Output of a DFT surrogate for known or invented materials (not simulated directly):

rhombohedral MnMg2GeO6 (R3) by ML-hybrid DFT (HSE06) => predicted VBM–CBM gap 3.70 eV